Estimates, from a fitted model

Columns: ML-estimated band gap [electronvolts]; ML-estimated volume per atom V₀ [Å³]
Li0.75Na0.25B5H2O9 (space group P21/c): 6.22, 9.29
Cs2SnBr0.3Cl5.7: 4.37, 31.2
La4Ge3S5.4Se0.6O6: 3.21, 19.34
RbInSn2Se6 (space group R-3m): 1.74, 30.6
Cu3NbS3.93Se0.07: 2.57, 20.4
GaO5ScZn2: 4.01, 11.52
Nd4Ge0.8Si0.2O8: 4.97, 14.79
DyHg3(SeCl3)2: 2.94, 27.4
Zn7Cr2GeAsN9: 2.15, 11.75
Mg0.3Ba1.7CaP2: 1.50, 30.2
CsS2Cu: 1.65, 28.9
Ag2BeSe4Si: 2.77, 21.9
Gd2Te2SeO10 (space group C2/c): 4.17, 14.35
Sn4OBr6: 2.63, 29.9
Tl2Te0.97S0.03Se3: 1.16, 29.9
SiSb0.25V0.75Te3: 0.27, 27.9
Ba2Sb2O7: 3.83, 14.68
Mn4Sb2Br3: 1.84, 25.6
Te2As2S11: 2.03, 25.9
NaV2CrO7: 1.98, 12.54
LiFeCr4S8: 0.87, 17.66
Ge0.61Si0.39: 1.00, 21.6
BaAl2Se2S2: 4.42, 26.7
Rb4GdSbSe6: 1.92, 34.5
ScAsSe4: 1.28, 25.2
Ba2.67La0.1Sn0.9Bi2.33Se8: 0.72, 30.6
BaTl0.08Cu1.92GeSe4: 1.86, 25.1
La1.2Ba2.7Mo0.06Ru0.94O7.31: 1.48, 15.87
Ce0.8Ca0.2Fe4As12: 0.04, 16.81
Ru0.97Hf0.03S1.92: 1.41, 14.71
Na2H6Hf0.9Ge0.1O6: 5.71, 9.78
Nb0.9Ta0.1Br5: 1.90, 30.9